Machine-learning estimates, not calculations

formula; symmetry; case; functional; remark; result
β-SiC; -; complex formed by an Ag atom occupying a Si lattice site and a Mg atom occupying a Si lattice site (Ag_Si–Mg_Si); ML-estimated HSE06; shallow levels aren't counted; (2-/3-) level relative to the valence band maximum 1.73 eV
β-Si₃N₄; -; complex formed by a P atom occupying a Si lattice site and a Se atom occupying a N lattice site (P_Si–Se_N); ML-predicted HSE06; shallow levels aren't counted; (0/2-) level relative to the valence band maximum 4.44 eV
antiferrodistortive TiSrO₃; -; complex formed by a B atom occupying a Ti lattice site and a La atom occupying a Sr lattice site (B_Ti–La_Sr); ML-HSE06; -; binding energy (> 0 is attractive) for B_Ti′ + La_Sr• ⇌ (B_Ti–La_Sr)× -0.02 eV
corundum (Al₂O₃); -; complex formed by a Li atom occupying an Al lattice site and interstitial Na (Li_Al–Naᵢ); surrogate HSE06; shallow levels aren't counted; (2+/+) level relative to the valence band maximum 0.32 eV
ordered Hf₀.₅Zr₀.₅O₂; Pc; complex formed by a Mg atom occupying a Zr lattice site and a Zn atom occupying a Hf lattice site (Mg_Zr–Zn_Hf), chemically ordered alloy; ML-estimated HSE06; -; binding energy (> 0 is attractive) for neutral pair from neutral constituents 1.37 eV
romarchite (SnO); -; complex formed by a La atom occupying a Sn lattice site and a Nb atom occupying a Sn lattice site (La_Sn–Nb_Sn); surrogate HSE06; -; binding energy (> 0 is attractive) for La_Sn• + Nb_Sn• ⇌ (La_Sn–Nb_Sn)•• -0.08 eV
α-quartz SiO₂; P3₂21; complex formed by a C atom occupying an O lattice site and a Zn atom occupying a Si lattice site (C_O–Zn_Si); ML-predicted HSE06; -; binding energy (> 0 is attractive) for C_O× + Zn_Si× ⇌ (C_O–Zn_Si)× 5.28 eV
cubic GaAs; -; complex formed by a C atom occupying an As lattice site and a Sc atom occupying a Ga lattice site (C_As–Sc_Ga); surrogate HSE06; -; binding energy (> 0 is attractive) for neutral pair from neutral constituents 0.19 eV
HfO2; Pca21; Li on Hf's site next to interstitial C; estimated HSE06; shallow levels aren't counted; (-/2-) level relative to the valence band maximum 4.03 eV
NiSi2; Fm-3m; Ge migration by the vacancy mechanism, fluorite-type, on Si's site, paired with a vacancy of Si; surrogate r2SCAN; -; migration barrier 1.55 eV
molybdenite (MoS₂); P6₃/mmc; complex formed by an O atom occupying a S lattice site and a P atom occupying a Mo lattice site (O_S–P_Mo); surrogate HSE06; shallow levels aren't counted; acceptor ionization energy (0/-) 0.24 eV
m-ZrO₂; -; complex formed by a Fe atom occupying a Zr lattice site and interstitial Cl (Fe_Zr–Clᵢ); estimated HSE06; shallow levels aren't counted; (+/0) level relative to the valence band maximum 1.11 eV
wurtzite ZnO; P6₃mc; complex formed by interstitial Fe and interstitial Zn (Feᵢ–Znᵢ); ML-estimated HSE06; -; binding energy (> 0 is attractive) for EF at the CBM 0.45 eV
cubic diamond (C); -; complex formed by a substitutional Zr dopant and interstitial Cl (Zr_C–Clᵢ); ML-estimated HSE06; -; binding energy (> 0 is attractive) for EF at the CBM 1.52 eV
fluorite-type CaF₂; -; diffusion of interstitial Sb, q=+5; surrogate r2SCAN; -; migration barrier 3.01 eV
cubic Y₂O₃; Ia-3; complex formed by a C atom occupying an O lattice site and a F atom occupying an O lattice site (C_O–F_O); ML-estimated HSE06; shallow levels aren't counted; (7+/5+) level relative to the valence band maximum 1.85 eV
wurtzite AlN; -; diffusion of interstitial Pt, q=+1; estimated r2SCAN; -; migration barrier 1.13 eV
ZnGaInO₄; P2/m; complex formed by a Sb atom occupying an In lattice site and a Zr atom occupying an In lattice site (Sb_In–Zr_In), chemically ordered alloy; surrogate HSE06; -; binding energy (> 0 is attractive) for EF at the CBM -0.49 eV
HfSiO₄; I4₁/amd; complex formed by a La atom occupying a Si lattice site and a W atom occupying a Si lattice site (La_Si–W_Si); estimated HSE06; shallow levels aren't counted; (2-/3-) level's depth below the conduction band minimum 0.59 eV
rutile SnO₂; -; complex formed by a Ca atom occupying a Sn lattice site and a Cd atom occupying a Sn lattice site (Ca_Sn–Cd_Sn); ML-predicted HSE06; -; binding energy (> 0 is attractive) for Ca_Sn′ + Cd_Sn′ ⇌ (Ca_Sn–Cd_Sn)′′ 0.61 eV
GeO2; P42/mnm; Mo migration by the vacancy mechanism, rutile, on Ge's site, paired with a vacancy of Ge, charge -2; ML-predicted HSE06; -; migration barrier 3.47 eV
α-GaN; -; complex formed by a N vacancy and interstitial F (V_N–Fᵢ); surrogate HSE06; shallow levels aren't counted; (2+/0) level relative to the valence band maximum 1.19 eV
Ge; Fd-3m; vanadium migration by the vacancy mechanism, diamond-cubic, on Ge's site, paired with a vacancy of Ge, charge +2; ML-predicted r2SCAN; -; migration barrier 1.39 eV
rhombohedral AlLaO₃; -; complex formed by a Zr atom occupying a La lattice site and a La vacancy (Zr_La–V_La); ML-predicted HSE06; shallow levels aren't counted; (-/2-) level's depth below the conduction band minimum 4.59 eV
rutile TiO₂; -; vacancy-assisted diffusion of substitutional As on O sites, q=+1; ML-HSE06; -; migration barrier 2.06 eV
beta-Ga₂O₃; -; complex formed by an Al atom occupying a Ga lattice site and interstitial Na (Al_Ga–Naᵢ); surrogate HSE06; -; binding energy (> 0 is attractive) for EF at midgap 0.03 eV
Si; Fd-3m; Se migration by the vacancy mechanism, diamond-cubic, on Si's site, paired with a vacancy of Si, charge -2; surrogate r2SCAN; -; migration barrier 1.9 eV
cubic In₂O₃; -; complex formed by a Mg atom occupying an In lattice site and a Te atom occupying an O lattice site (Mg_In–Te_O); estimated HSE06; -; binding energy (> 0 is attractive) for EF at midgap 1.79 eV
BN; F-43m; complex formed by a Mg atom occupying a B lattice site and a Na atom occupying a B lattice site (Mg_B–Na_B); ML-estimated HSE06; shallow levels aren't counted; acceptor ionization energy (0/-) 1.23 eV
zinc-blende ZnS; -; complex formed by interstitial F and interstitial H (Fᵢ–Hᵢ); ML-estimated HSE06; shallow levels aren't counted; (0/2-) level relative to the valence band maximum 2.9 eV
2H-WS2; P63/mmc; Li on W's site next to Ti on W's site; estimated HSE06; shallow levels aren't counted; (0/-) level's depth below the conduction band minimum 1.45 eV
orthorhombic Si₂N₂O; -; diffusion of interstitial Ta, q=+3; ML-HSE06; -; migration barrier 1.29 eV